Estimates for ideal, clean interfaces

{"compound": "P63/mmc Re(0001) on P4/nmm CaHCl(001)", "method": "ML-predicted r2SCAN+rVV10", "remark": "this method failed a lab check: work of separation", "W_sep [J/m2]": 0.35}
{"compound": "CrB-type TaB(111) deposited on monoclinic TaTe2(20-1)", "method": "ML-predicted r2SCAN+rVV10", "W_sep [J/m2]": 1.2}